# ML estimates for real and hypothetical materials (not first-principles results)

Calculations on Bi3CrMg14ZnZr6 (I-4) with ML-r²SCAN yield an elastic constant (C13) of 39 GPa. Calculations on BiI2F (R3m) with ML-r2SCAN+rVV10 shifted to the HSE06 gap yield a birefringence at 589 nm of 0.21. Calculations on NiO18Sn2Sr15 (Cmc21) with ML-r2SCAN+rVV10 yield an estimated least direct gap slope with log volume of 2.6 eV. Calculations on SrMg3Ru4S4 (P21/c) with ML-r²SCAN yield a Debye temperature of the mean phonon frequency of 411 K. Calculations on amorphous Si66Hf34 oxide with ML-r2SCAN with HSE06's shift (remark: a learned potential made the glass; this method failed a lab check) yield a refractive index at 633 nm of 1.65. Calculations on As4Be4CdSb2Sr2 (P-1) with ML-r2SCAN+rVV10 yield an electron mass (along c) of 1.1 m_e. With ML-r2SCAN with HSE06 band edges, we obtain for Se-site Sb in BiRuSe (P21/c) (growth conditions most conducive to defect formation) (remark: further charges may be stable) a formation energy with Fermi level at valence band top (charge -1) of 1.0 eV. With ML-r²SCAN, we obtain for MgO3RbRh (P213) a largest shear thickness coupling k2 of 1 %. With ML-r2SCAN+rVV10, we obtain for C3CsK2N6O3Tb3 (P4/nmm) (remark: 4f levels left out) an estimated least direct gap of 3.5 eV. With ML-r2SCAN+U, we obtain for O6VWZr (P42nm) (300 K) a median free path (heat carriers) of 42 nm. Calculations on the In0.25Al0.75Sb/In0.8125Ga0.1875As interface, coherently strained to (110)-oriented GaSb with ML-HSE06 + spin-orbit coupling yield an estimated second layer's gap of 0.23 eV. With ML-r²SCAN, we obtain for AlLa2Ru2 (C2/c) an elastic constant (C66) of 29 GPa.